Formula & Space group & Theory & Result \\
\hline
WSn & Cmcm & ML-DFT-r2SCAN & direction-averaged coefficient of linear thermal expansion (CLTE) at room temperature 9.2 10⁻⁶/K \\
SrIn$_{2}$GeN$_{4}$ & I$\bar{4}$2m & ML-r²SCAN, quasi-harmonic to first order & α$_{V}$/3 at room temperature (r2SCAN) 6.2 10⁻⁶/K \\
ordered Sr$_{0.5}$Ca$_{0.5}$O$_{2}$ & R$\bar{3}$ & ML-DFT-r2SCAN & direction-averaged coefficient of linear thermal expansion (CLTE) at room temperature 14.0 10⁻⁶/K \\
La$_{3}$As$_{3}$PdPt$_{2}$O$_{18}$ & P$\bar{3}$m1 & ML-r²SCAN, quasi-harmonic to first order & α$_{V}$/3 at room temperature (r2SCAN) 4.3 10⁻⁶/K \\
Mg$_{4}$Si$_{4}$Te$_{4}$Ru$_{2}$Pt & R$\bar{3}$m & ML-r²SCAN, quasi-harmonic to first order & α$_{V}$/3 at room temperature (r2SCAN) 11.0 10⁻⁶/K \\
strontium aluminosilicate & P2$_{1}$/c & ML-r²SCAN+rVV10, quasi-harmonic to first order & α$_{V}$/3 at room temperature (r2SCAN) 3.7 10⁻⁶/K \\
La4ErFe & Pmc21 & ML-r²SCAN, quasi-harmonic to first order & α$_{V}$/3 at room temperature (r2SCAN) 10.1 10⁻⁶/K \\
Tm$_{2}$CrTe$_{2}$MoSe$_{5}$ & P$\bar{6}$m2 & ML-r²SCAN+rVV10, quasi-harmonic to first order & α$_{V}$/3 at room temperature (r2SCAN) 10.0 10⁻⁶/K \\